According to ML-r2SCAN, TiCr<sub>2</sub>/InP (110) has an interface energy E<sub>int</sub> of 0.0 J/m².
At the ML-r2SCAN level, VN on InAlP2(110) shows an interface energy E<sub>int</sub> of 0.9 J/m².
At the ML-r2SCAN level, ScGa<sub>3</sub>/GaN (0001) shows an interface energy E<sub>int</sub> of 0.5 J/m².
At the ML-r2SCAN level, RhSn/SiGe (100) shows an interface energy E<sub>int</sub> of 0.5 J/m².
According to ML-r2SCAN, Ta<sub>2</sub>Co/AlSb (001) has an interface energy E<sub>int</sub> of 0.9 J/m².
According to ML-r2SCAN, TaMoN on AlN(0001) has an interface energy E<sub>int</sub> of 0.6 J/m².
According to ML-r2SCAN, VGe<sub>2</sub>/Si (111) has an interface energy E<sub>int</sub> of 1.1 J/m².
At the ML-r2SCAN level, ScZn on ZnO(10-10) shows an interface energy E<sub>int</sub> of -3.2 J/m².
At the ML-r2SCAN level, Nb<sub>2</sub>Se<sub>3</sub>/H-terminated diamond (100) shows an interface energy E<sub>int</sub> of 1.1 J/m².
According to ML-r2SCAN, Nb<sub>3</sub>Sn/GaAs (110) has an interface energy E<sub>int</sub> of 0.6 J/m².
At the ML-r2SCAN level, ReB<sub>2</sub>/GaN (000-1) shows an interface energy E<sub>int</sub> of 2.8 J/m².
At the ML-r2SCAN level, YSb on Ge(110) shows an interface energy E<sub>int</sub> of 0.6 J/m².
At the ML-r2SCAN level, Mg2Er on F-terminated diamond(001) shows an interface energy E<sub>int</sub> of -3.0 J/m².
At the ML-r2SCAN level, IrSi/GaAs (110) shows an interface energy E<sub>int</sub> of 1.3 J/m².
According to ML-r2SCAN, HfN/AlP (110) has an interface energy E<sub>int</sub> of 1.4 J/m².
According to ML-r2SCAN, ZrAl<sub>3</sub>/GaN (10-10) has an interface energy E<sub>int</sub> of 0.9 J/m².
At the ML-r2SCAN level, VB/AlP (001) shows an interface energy E<sub>int</sub> of 2.2 J/m².
At the ML-r2SCAN level, Ti<sub>3</sub>Cu<sub>4</sub>/AlGaN<sub>2</sub> (000-1) shows an interface energy E<sub>int</sub> of -0.4 J/m².
At the ML-r2SCAN level, ScH<sub>2</sub>/Si (111), with Hf segregated at the interface shows an interface energy E<sub>int</sub> of 0.3 J/m².
At the ML-r2SCAN level, Re3B on InAs(001) shows an interface energy E<sub>int</sub> of 1.8 J/m².
According to ML-r2SCAN, Ti<sub>2</sub>In<sub>5</sub>/Si (100), with S segregated at the interface has an interface energy E<sub>int</sub> of 0.6 J/m².
According to ML-r2SCAN, Sc<sub>3</sub>RuC<sub>4</sub>/AlGaN<sub>2</sub> (000-1) has an interface energy E<sub>int</sub> of 0.1 J/m².
According to ML-r2SCAN, Ni3Sb on β-Ga2O3(100) has an interface energy E<sub>int</sub> of 1.3 J/m².
According to ML-r2SCAN, PtPb<sub>4</sub>/GaN (000-1) has an interface energy E<sub>int</sub> of 1.5 J/m².
According to ML-r2SCAN, Pt<sub>3</sub>Sn/InP (110) has an interface energy E<sub>int</sub> of 0.1 J/m².
According to ML-r2SCAN, V/diamond (100) has an interface energy E<sub>int</sub> of 2.5 J/m².
According to ML-r2SCAN, NiZn/AlAs (001) has an interface energy E<sub>int</sub> of 1.0 J/m².
At the ML-r2SCAN level, FeNi<sub>3</sub>/Si (100) shows an interface energy E<sub>int</sub> of 0.4 J/m².
At the ML-r2SCAN level, PtSn<sub>2</sub>/6H-SiC (000-1) shows an interface energy E<sub>int</sub> of 1.5 J/m².
At the ML-r2SCAN level, ScZn<sub>12</sub>/4H-SiC (000-1) shows an interface energy E<sub>int</sub> of 1.7 J/m².
According to ML-r2SCAN, Ti<sub>4</sub>P<sub>3</sub>/ZnO (0001) has an interface energy E<sub>int</sub> of -2.0 J/m².
At the ML-r2SCAN level, RhSi on BeTe(110) shows an interface energy E<sub>int</sub> of 1.5 J/m².